{"formula": "CuZn(110) on Al2O3(0001) (corundum structure)", "xc": "ML-r²SCAN+rVV10 with HSE06 band edges", "n-type barrier height [eV]": 5.04}